Surrogate-model predictions

| Formula | Theory | Remark | Result |
|---|---|---|---|
| P4/nmm PaAs2(001) on Cmcm Pd3Te2(110) | ML-estimated r²SCAN+rVV10 | - | ideal work of separation (W_sep) 1.4 J/m2 |
| Pm-3m LaPd3(111) on P63/mmc Na3As(10-10) | ML-estimated r²SCAN+rVV10 | this method failed a lab check: work of separation | ideal work of separation (W_sep) 1 J/m2 |
| Bi(0001)/Al-terminated 211 MAX-structured Ti2AlC(0001) | ML-estimated r²SCAN+rVV10 | this method has passed no lab check, and failed one on pairs that react | separation work 0.8 J/m2 |
| La(111)/lithium metasilicate-structured Li2SiO3(100) | ML-estimated r²SCAN+rVV10 | this method failed a lab check: a work of adhesion's change between two substrates | separation work 0.7 J/m2 |